Task: estimate the ML model of a dielectric-dependent hybrid+SOC result for a Ba<sub>0.5</sub>Pb<sub>0.5</sub>HfO<sub>3</sub>/Y<sub>0.5</sub>Bi<sub>0.5</sub>ScO<sub>3</sub> heterostructure, coherently strained to (001)-oriented Ba<sub>0.5</sub>Pb<sub>0.5</sub>Zr<sub>0.5</sub>Sn<sub>0.5</sub>O<sub>3</sub> (remark: this method failed a lab check).
Answer: conduction band offset (Y<sub>0.5</sub>Bi<sub>0.5</sub>ScO<sub>3</sub> relative to Ba<sub>0.5</sub>Pb<sub>0.5</sub>HfO<sub>3</sub>) -0.01 eV

Task: estimate the ML-DFT-r2SCAN result for glassy Zr<sub>91</sub>Hf<sub>9</sub> (at.%) (remark: a learned potential made the glass; the modulus is about 15% above a fully relaxed glass's).
Answer: Young's modulus (Y) 64 GPa

Task: estimate the ML-r2SCAN+rVV10 result for GeS monolayer on a ZrSiSe electrode.
Answer: unrelaxed interfacial cleavage energy 0.30 J m-2

Q: What does ML-DD-RSH-CAM give for O on P's site in InP (space group P63mc) (remark: further charges may be stable)?
A: The (0/-1) level relative to the valence band maximum is 1.40 eV.